Estimated by a model fitted to DFT

compound & symmetry & case & theory & migration barrier [eV] \\
\hline
HfO2 & P21/c & Y migration by the vacancy mechanism, monoclinic, on Hf's site, paired with a vacancy of Hf, charge -5 & ML-hybrid DFT (HSE06) & 2.91 \\